* amorphous Mg₃₁Te₄₃Se₂₆ (at.%): ML-r2SCAN+rVV10 (remark: a learned potential made the glass) per-atom formation energy -0.58 eV per atom
* amorphous Ag₃₉W₂₄Te₁₄Se₂₃ (at.%): ML-r2SCAN+rVV10 (remark: a learned potential made the glass) per-atom formation energy 0.06 eV per atom
* amorphous Ge₅Si₁₉Sb₄₂Te₃₄ (at.%): ML-r2SCAN+rVV10 (remark: a learned potential made the glass) per-atom formation energy 0.09 eV per atom
* amorphous Ta₂O₅–B₂O₃–TiO₂ (79.2 mol% Ta₂O₅, 9.4 mol% B₂O₃, 11.3 mol% TiO₂): ML-r2SCAN+rVV10 (remark: a learned potential made the glass) per-atom formation energy -2.99 eV per atom
* amorphous Y₀.₈₈W₀.₁₂O₁.₅₃N₀.₁: ML-r2SCAN+rVV10 (remark: a learned potential made the glass) per-atom formation energy -3.49 eV per atom
* amorphous Ni₅₀Mo₃₆Co₁₄ (at.%): ML-r2SCAN meta-GGA (remark: a learned potential made the glass) per-atom formation energy 0.15 eV per atom
* amorphous W₈₁Si₁₉ (at.%): ML-r2SCAN meta-GGA (remark: a learned potential made the glass) per-atom formation energy 0.25 eV per atom
* amorphous La₀.₉Hf₀.₀₇Zr₀.₀₃O₁.₁₃N₀.₂₈: ML-r2SCAN+rVV10 (remark: a learned potential made the glass) per-atom formation energy -3.19 eV per atom
* amorphous Lu₂O₃–Li₂O–B₂O₃ (63 mol% Lu₂O₃, 24 mol% Li₂O, 13 mol% B₂O₃): ML-r2SCAN+rVV10 (remark: a learned potential made the glass) per-atom formation energy -3.34 eV per atom
* amorphous Ge₂₆Si₁₆Se₅₈ (at.%): ML-r2SCAN+rVV10 (remark: a learned potential made the glass) per-atom formation energy -0.25 eV per atom
* amorphous Al₂O₃–SnO₂–SiO₂–In₂O₃ (23.1 mol% Al₂O₃, 36.7 mol% SnO₂, 27.2 mol% SiO₂, 12.9 mol% In₂O₃): ML-r2SCAN+rVV10 (remark: a learned potential made the glass) per-atom formation energy -2.45 eV per atom
* amorphous TiO₂–Bi₂O₃–Al₂O₃ (75.8 mol% TiO₂, 12.4 mol% Bi₂O₃, 11.8 mol% Al₂O₃): ML-r2SCAN+rVV10 (remark: a learned potential made the glass) per-atom formation energy -2.95 eV per atom
* amorphous SiO₂–Al₂O₃–BaO–P₂O₅ (85.7 mol% SiO₂, 4.2 mol% Al₂O₃, 8.5 mol% BaO, 1.6 mol% P₂O₅): ML-r2SCAN+rVV10 (remark: a learned potential made the glass) per-atom formation energy -3.01 eV per atom
* amorphous Ag82Mg18 oxide: ML-r2SCAN+rVV10 (remark: a learned potential made the glass) per-atom formation energy -0.82 eV per atom
* amorphous Zr54La46 oxide: ML-r2SCAN+rVV10 (remark: a learned potential made the glass) per-atom formation energy -3.73 eV per atom
* amorphous Hf54Si30Y11La5 oxide: ML-r2SCAN+rVV10 (remark: a learned potential made the glass) per-atom formation energy -3.51 eV per atom
* amorphous Si46B34Ni16Al4 oxide: ML-r2SCAN+rVV10 (remark: a learned potential made the glass) per-atom formation energy -2.70 eV per atom
* amorphous Mg86Zn7B7 oxide: ML-r2SCAN+rVV10 (remark: a learned potential made the glass) per-atom formation energy -2.73 eV per atom
* amorphous Ge₂₇Te₃₅Se₃₈ (at.%): ML-r2SCAN+rVV10 (remark: a learned potential made the glass) per-atom formation energy -0.07 eV per atom
* amorphous Zr75Hf25 oxynitride with 32% N: ML-r2SCAN+rVV10 (remark: a learned potential made the glass) per-atom formation energy -3.00 eV per atom
* amorphous As₇₄Sb₁₈Se₈ (at.%): ML-r2SCAN+rVV10 (remark: a learned potential made the glass) per-atom formation energy 0.09 eV per atom
* amorphous Sn49Zn36In15 oxide: ML-r2SCAN+rVV10 (remark: a learned potential made the glass) per-atom formation energy -1.71 eV per atom
* amorphous Al₃₄B₅₀N₁₆ (at.%, 1.624 g/cm3): ML-r2SCAN+rVV10 (remark: a learned potential made the glass) per-atom formation energy -0.24 eV per atom
* amorphous Fe₅₀Ta₂₃Ga₁₃P₁₄ (at.%): ML-r2SCAN meta-GGA (remark: a learned potential made the glass) per-atom formation energy -0.11 eV per atom
* amorphous Ta85Zr15 oxide: ML-r2SCAN+rVV10 (remark: a learned potential made the glass) per-atom formation energy -3.11 eV per atom
* amorphous Ga42S34Te24: ML-r2SCAN+rVV10 (remark: a learned potential made the glass) per-atom formation energy -0.50 eV per atom
* amorphous Ge₂₁Sb₂₄Te₃₁Se₂₄ (at.%): ML-r2SCAN+rVV10 (remark: a learned potential made the glass) per-atom formation energy -0.04 eV per atom
* amorphous Ga₁₀Sb₁₆Te₄₉Se₂₅ (at.%): ML-r2SCAN+rVV10 (remark: a learned potential made the glass) per-atom formation energy -0.13 eV per atom
* amorphous GeO₂–MgO–Y₂O₃ (71.2 mol% GeO₂, 24.1 mol% MgO, 4.7 mol% Y₂O₃): ML-r2SCAN+rVV10 (remark: a learned potential made the glass) per-atom formation energy -2.15 eV per atom
* amorphous HfO₂–SrO (83 mol% HfO₂, 17 mol% SrO): ML-r2SCAN+rVV10 (remark: a learned potential made the glass) per-atom formation energy -3.70 eV per atom
* amorphous Ag₇₇As₂₃ (at.%): ML-r2SCAN+rVV10 (remark: a learned potential made the glass) per-atom formation energy 0.15 eV per atom
* amorphous Si₄₄Se₅₆ (at.%): ML-r2SCAN+rVV10 (remark: a learned potential made the glass) per-atom formation energy -0.29 eV per atom